Approximate values from a learned model for materials that may not exist (not calculations):

Ga3In5 (R-3m), neutral Ga vacancy, Ga-rich; ML-DFT-r2SCAN; formation energy E_f: 0.08 eV
RhTa11N12 (C2), neutral Rh vacancy, Rh-rich; ML-DFT-r2SCAN; formation energy E_f: 0.65 eV
monoclinic C14H8Cu2Br6O (C2/c, No. 15), neutral Cu monovacancy (V_Cu), Cu-rich; ML-r2SCAN+rVV10; formation energy E_f: 1.12 eV
orthorhombic LaInS3 (Cmc21, No. 36), neutral S monovacancy (V_S), S-rich; ML-HSE06+D3; formation energy E_f: 2.38 eV
orthorhombic SnNiGa2 (Cmcm, No. 63), neutral Ni monovacancy (V_Ni), Ni-rich; ML-DFT-r2SCAN; formation energy E_f: 1.09 eV
CdMgSe2 (I-42d), neutral Se vacancy, Se-rich; ML-r2SCAN+rVV10; formation energy E_f: 3.50 eV
MnNi6Zn (Fm-3m), neutral Mn vacancy, Mn-rich; ML-DFT-r2SCAN; formation energy E_f: 2.48 eV
rhombohedral HfTaB2N (R3m, No. 160), neutral N monovacancy (V_N), N-rich; ML-DFT-r2SCAN; formation energy E_f: 3.19 eV
tetragonal LiPmSmMg (P4mm, No. 99), neutral Li monovacancy (V_Li), Li-rich; ML-DFT-r2SCAN; formation energy E_f: 0.75 eV
tetragonal Y5Al2Bi (I4/mcm, No. 140), neutral Y monovacancy (V_Y), Y-rich; ML-r2SCAN+rVV10; formation energy E_f: 1.63 eV
tetragonal RbCuTe (P4/nmm, No. 129), neutral Cu monovacancy (V_Cu), Cu-rich; ML-r2SCAN+rVV10; formation energy E_f: -0.49 eV
orthorhombic BaMgF4 (Cmc21, No. 36), neutral F monovacancy (V_F), F-rich; ML-DFT-r2SCAN; formation energy E_f: 6.85 eV
triclinic Ag6B3MoAs14 (P-1, No. 2), neutral B monovacancy (V_B), B-rich; ML-DFT-r2SCAN; formation energy E_f: 1.32 eV
trigonal Pd7Sn4 (P3121, No. 152), neutral Sn monovacancy (V_Sn), Sn-rich; ML-DFT-r2SCAN; formation energy E_f: 1.84 eV
cubic Y6Zn23S (Fm-3m, No. 225), neutral S monovacancy (V_S), S-rich; ML-DFT-r2SCAN; formation energy E_f: 4.42 eV
tetragonal W4O5 (I4/m, No. 87), neutral O monovacancy (V_O), O-rich; ML-r2SCAN+U; formation energy E_f: 4.89 eV
Co9Ni6Mo2Rh3C (Cmme), neutral Mo vacancy, Mo-rich; ML-DFT-r2SCAN; formation energy E_f: 2.01 eV
Ti3SiC2 MAX phase, neutral C monovacancy (V_C), C-rich; ML-DFT-r2SCAN; formation energy E_f: 2.53 eV
CdCrO4 (Cmcm), neutral Cd vacancy, Cd-rich; ML-DFT-r2SCAN; formation energy E_f: 6.49 eV
Mn3ZnO4 (Pmn21), neutral O vacancy, O-rich; ML-DFT-r2SCAN; formation energy E_f: 4.44 eV
B3O3S (R-3), neutral O vacancy, O-rich; ML-DFT-r2SCAN; formation energy E_f: 6.16 eV
tetragonal Th2CdZnAs2N2 (P-4m2, No. 115), neutral N monovacancy (V_N), N-rich; ML-DFT-r2SCAN; formation energy E_f: 3.81 eV
hexagonal Li2TiN2 (P63/mmc, No. 194), neutral N monovacancy (V_N), N-rich; ML-DFT-PBEsol; formation energy E_f: 2.77 eV
Ag2ZrIn (Fm-3m), neutral In vacancy, In-rich; ML-DFT-r2SCAN; formation energy E_f: 1.64 eV
tetragonal MgLa2O4 (P4122, No. 91), neutral O monovacancy (V_O), O-rich; ML-DFT-r2SCAN; formation energy E_f: 6.46 eV
orthorhombic Rb2SnTe3 (Imm2, No. 44), neutral Sn monovacancy (V_Sn), Sn-rich; ML-r2SCAN+rVV10; formation energy E_f: 1.84 eV
orthorhombic YSbS3 (Pnma, No. 62), neutral Sb monovacancy (V_Sb), Sb-rich; ML-r2SCAN+rVV10; formation energy E_f: 2.90 eV
rhombohedral Mg3Si6As8 (R-3m, No. 166), neutral Si monovacancy (V_Si), Si-rich; ML-DFT-r2SCAN; formation energy E_f: 1.51 eV
cubic HfSi7Mn8 (Fm-3m, No. 225), neutral Hf monovacancy (V_Hf), Hf-rich; ML-DFT-r2SCAN; formation energy E_f: 2.69 eV
Hg2Y2(B2O5)(BO3)2 (C2/c), neutral Y vacancy, Y-rich; ML-DFT-r2SCAN; formation energy E_f: 14.43 eV
rhombohedral Sr2CaB6O12 (R-3, No. 148), neutral O monovacancy (V_O), O-rich; ML-DFT-r2SCAN; formation energy E_f: 6.03 eV
Y4NS (P2/m), neutral N vacancy, N-rich; ML-DFT-r2SCAN; formation energy E_f: 4.17 eV